compound	method	remark	dielectric constant κ (static)
a-(SiO₂)₀.₇₆₉(B₂O₃)₀.₀₉₉(WO₃)₀.₁₃₂	ML-r²SCAN	a learned potential made the glass	4.26
a-Ge₂₀Si₇Te₃₇Se₃₆ (at.%)	ML-r²SCAN	a learned potential made the glass	13.4
a-Al₀.₃₉Hf₀.₃₃Zr₀.₂₈O₁.₅₄₇N₀.₁₇₂	ML-r²SCAN	a learned potential made the glass	17.3
a-(B₂O₃)₀.₂₈₉(Al₂O₃)₀.₂₇₃(SrO)₀.₄₃₈	ML-r²SCAN	a learned potential made the glass	7.9
a-Ga₂₉Al₁₂Si₁₆Se₄₃ (at.%)	ML-r²SCAN	a learned potential made the glass	12.6
amorphous Ti31Si30Mg28Ta11 oxide	ML-r²SCAN	a learned potential made the glass	12.2
amorphous Sr50B33Te17 oxide	ML-r²SCAN	a learned potential made the glass	10.9
a-(K₂O)₀.₄₂₂(SnO₂)₀.₄(SiO₂)₀.₁₁₉(Al₂O₃)₀.₀₅₉	ML-r²SCAN	a learned potential made the glass	9.2
amorphous Hf34La25Al24Zr17 oxynitride with 20% N	ML-r²SCAN	a learned potential made the glass	20.5
a-(La₂O₃)₀.₄₈₁(SiO₂)₀.₅₁₉	ML-r²SCAN	a learned potential made the glass	17.8
a-P₃₀Te₁₃S₅₇ (at.%)	ML-r²SCAN	a learned potential made the glass	9.6
a-(HfO₂)₀.₉₀₁(Lu₂O₃)₀.₀₆(La₂O₃)₀.₀₃₈	ML-r²SCAN	a learned potential made the glass	19.0
a-B₀.₆₂Al₀.₃₈O₀.₇₀₄N₀.₅₃₁	ML-r²SCAN	a learned potential made the glass	6.46
amorphous Hf86Sr14 oxide	ML-r²SCAN	a learned potential made the glass	17.8
amorphous Te85Al15 oxide	ML-r²SCAN	a learned potential made the glass	18.8
a-Si₂₈Sb₂₄Se₄₈ (at.%)	ML-r²SCAN	a learned potential made the glass	11.6